Neural-network predictions for known or invented materials (not calculations):

ML-r²SCAN gives AlCrLa4 [F-43m] an E_f of -0.06 eV/atom.